CdSiO3 (R-3), (10-10) surface, from the bulk band edges / ML-HSE06 hybrid DFT / ionisation energy 7.95 eV
Cs<sub>3</sub>HO<sub>8</sub>Se<sub>2</sub> (No. 15), (100) surface plane, from the bulk band edges / ML-HSE06 hybrid DFT / ionisation energy 7.07 eV